Compound & Space group & Theory & Remark & Estimated direct band gap [eV] \\
\hline
lutetium niobium oxide Lu$_{3}$NbO$_{7}$ & #2 & ML-r2SCAN & - & 3.22 \\
mercury nickel oxide HgNi$_{5}$O$_{6}$ & #166 & ML-r2SCAN+U & - & 1.34 \\
Zr$_{2}$(CN$_{2}$)N$_{2}$ & #71 & ML-r2SCAN+rVV10 & - & 2.29 \\
magnesium zinc vanadium oxide Mg$_{14}$ZnVO$_{16}$ & #47 & ML-HSE06 & - & 2.97 \\
cesium gold selenide CsAu$_{3}$Se$_{2}$ & #12 & ML-r2SCAN+rVV10 & - & 1.15 \\
AlNb3(PO4)6 & R3 & ML-HSE06 & - & 4.63 \\
ZrP$_{2}$S$_{8}$ & #7 & ML-r2SCAN+rVV10 & - & 1.91 \\
CdSeO$_{3}$ & #14 & ML-r2SCAN & - & 4.10 \\
strontium zinc arsenide SrZn$_{2}$As$_{2}$ & #62 & ML-HSE06 & - & 0.88 \\
CsCrP$_{2}$Se$_{6}$Po & #5 & ML-HSE06 & - & 2.19 \\
yttrium niobium oxide Y$_{3}$NbO$_{6}$ & #148 & ML-HSE06 & - & 1.58 \\
K$_{2}$SrMg(BO$_{2}$)$_{6}$ & #202 & ML-HSE06 & - & 6.64 \\
C$_{22}$H$_{20}$N$_{2}$O$_{3}$ & #1 & ML-HSE06 & - & 3.69 \\
CsKMg2Sb2 & P-3m1 & ML-HSE06 & - & 1.62 \\
mercury nickel palladium oxide HgNiPdO$_{4}$ & #74 & ML-HSE06 & - & 1.24 \\
VAs6O12 & R-3 & ML-r2SCAN+U & - & 1.67 \\
lead manganese oxide Pb$_{3}$MnO$_{5}$ & #7 & ML-r2SCAN+rVV10 & - & 1.26 \\
strontium titanium tin oxide Sr$_{3}$TiSn$_{2}$O$_{9}$ & #62 & ML-r2SCAN & - & 3.48 \\
Y$_{2}$TmScTe$_{3}$Se$_{3}$ & #12 & ML-HSE06 & 4f levels left out & 1.90 \\
magnesium palladium fluoride MgPdF$_{5}$ & #15 & ML-r2SCAN & - & 1.22 \\
Rb$_{2}$FeO$_{2}$F$_{4}$ & #12 & ML-HSE06 & - & 3.41 \\
Cs2TlSb & Fm-3m & ML-HSE06 & - & 1.42 \\
Li6ZrTe5S & F-43m & ML-HSE06 & - & 1.85 \\
lithium magnesium aluminum oxide LiMg$_{2}$AlO$_{4}$ & #73 & ML-r2SCAN+rVV10 & - & 5.95 \\